Surrogate-model predictions

- polar orthorhombic HfO2, Br_O-Mn_Hf pair: surrogate HSE06 binding energy (positive if they attract) (between neutral defects) 4.25 eV
- wurtzite GaN (P63mc), nearest-neighbor pair of a Fe atom at an interstitial site and Sc at a Ga site: ML-HSE06 energy released by the reaction Sc_Ga(0) + Fe_i(+2) → Sc_Ga–Fe_i(+2) 0.28 eV
- α-Al2O3, nearest-neighbor pair of a hydrogen interstitial and tin on the aluminum site: estimated HSE06 neutral binding energy 2.77 eV
- 4H-SiC, one Cr atom in an interstitial position as a nearest neighbour of one O atom in an interstitial position: ML-predicted HSE06 (remark: shallow levels aren't counted) transition level for +2/+1 relative to the VBM 1.18 eV
- Pt, vacancy-mediated Cl_Pt (V_Pt partner), fcc: ML-r2SCAN diffusion barrier 0.86 eV
- α-quartz SiO2, single F interstitial next to an interstitial N atom: ML-estimated HSE06 (remark: shallow levels aren't counted) +1/0 charge-state transition energy above the VBM 1.96 eV
- wurtzite AlN, Li on Al's site next to interstitial Cl: ML-estimated HSE06 association energy for Li_Al(-2) + Cl_i(0) → Li_Al–Cl_i(-2) 1.06 eV
- bulk hexagonal BN, Ge_B substitutional defect as a nearest neighbour of one Mg atom in place of a host B atom: ML-predicted HSE06 pair binding energy for a Fermi level at the valence band's top -0.02 eV
- wurtzite ZnO, one C atom in place of a host O atom and Se substituting for O on neighbouring sites: estimated HSE06 binding energy for C_O(+2) + Se_O(0) → C_O–Se_O(+2) 0.99 eV
- hafnon, HfSiO4, substitutional nitrogen on the oxygen sublattice next to a titanium atom occupying a silicon site: surrogate HSE06 (remark: shallow levels aren't counted) transition level below conduction band (+1/0) 5.49 eV
- La2O3 (P-3m1), Br interstitial in charge state -1, hexagonal: ML-predicted HSE06 migration enthalpy 0.92 eV
- Hf0.5Zr0.5O2 in hafnia's polar orthorhombic form, with Hf and Zr in alternate (001) planes, nearest-neighbour pair of Br substituting for O and Al at a site normally held by Hf: surrogate HSE06 complex binding energy, Al_Hf(0) + Br_O(+2) → Al_Hf–Br_O(+2) 1.82 eV
- zinc-blende GaAs, Zn on Ga's site next to interstitial F: ML-predicted HSE06 (remark: shallow levels aren't counted) depth of the 0/-2 level below the CBM 0.74 eV
- germanium, Lu_Ge + V_Ge complex in charge state -1: ML-estimated HSE06 diffusion barrier 1.87 eV
- InGaZnO4 (P2/m), Fe_In-Re_Zn complex, an ordered alloy: surrogate HSE06 (remark: shallow levels aren't counted) thermodynamic charge transition level (+4/+3) from the valence band 0.98 eV
- zinc-blende BAs, B on As's site next to interstitial F: estimated HSE06 (remark: shallow levels aren't counted) 0/-1 thermodynamic level (from VBM) 0.9 eV
- GaSb-I, 1NN complex of a vacant Ga site with F substituting for Sb: estimated HSE06 binding energy (positive if they attract) (Fermi level at the conduction band's bottom) 0.96 eV
- ceria (CeO2) (Fm-3m), substitutional Sc on the Ce sublattice beside Mo in place of one Ce atom: estimated HSE06 binding energy (positive if they attract) (Fermi level at mid-gap) 0.6 eV
- silicon, Sb on interstitial sites, q = 0: ML-estimated r2SCAN rate-limiting migration barrier 0.84 eV
- bixbyite In2O3, nearest-neighbor pair of yttrium replacing an indium atom and lanthanum on the indium site: ML-estimated HSE06 binding energy (positive if they attract) (Fermi level at the host's own trapped hole's level) 0.08 eV
- baddeleyite (ZrO2), nearest-neighbor pair of phosphorus on the zirconium site and a carbon atom occupying an oxygen site: ML-estimated HSE06 binding energy of the -3 complex 0.73 eV
- zinc-blende ZnSe (F-43m), nearest-neighbour pair of substitutional S on the Se site and substitutional Cd on the Zn site: estimated HSE06 binding energy in the neutral charge state 0.13 eV
- diamond, complex of substitutional Be on the C sublattice and a Cl atom at an interstitial site: ML-estimated HSE06 neutral binding energy 6.03 eV
- zinc-blende ZnS, nearest-neighbour configuration of Sc occupying one Zn site and the S vacancy: ML-HSE06 (remark: shallow levels aren't counted) transition level above valence band (+1/0) 2.3 eV